These calculated values have been blurred a little, so none is exact

approximate HSE06 gives Nb substituting for Hf complexed with a F interstitial in baddeleyite-type hafnium dioxide (remark: Nb_Hf–F_i can rearrange into a lower defect) a trap level Et − Ev (+/0) of 0.92 eV.